At the ML-DFT (r2SCAN) level, V3Ti on amorphous HfO2 (remark: a learned potential made the glass) shows a unrelaxed work of separation of 3.82 J/m².
According to ML-DFT (r2SCAN), Ni₃In on an a-SiO₂ substrate (remark: a learned potential made the glass) has a unrelaxed work of separation of 0.21 J/m².
At the ML-DFT (r2SCAN) level, AuCa on amorphous ZrO2 (remark: a learned potential made the glass) shows a unrelaxed work of separation of 2.45 J/m².
According to ML-DFT (r2SCAN), crystalline Ni₃Ir on an a-ZrO₂ substrate, with 7 interfacial O atoms per nm² (remark: a learned potential made the glass) has a unrelaxed work of separation of 2.07 J/m².
At the ML-DFT (r2SCAN) level, InW on an a-HfO₂ substrate (remark: a learned potential made the glass) shows a unrelaxed work of separation of 0.59 J/m².
At the ML-DFT (r2SCAN) level, Sr₃Al on an a-ZrO₂ substrate (remark: a learned potential made the glass) shows a unrelaxed work of separation of 3.03 J/m².
According to ML-DFT (r2SCAN), AuRu on an a-Al₂O₃ substrate (remark: a learned potential made the glass) has a unrelaxed work of separation of 0.52 J/m².
According to ML-DFT (r2SCAN), crystalline MoW on an a-SiO₂ substrate (remark: a learned potential made the glass) has a unrelaxed work of separation of 1.66 J/m².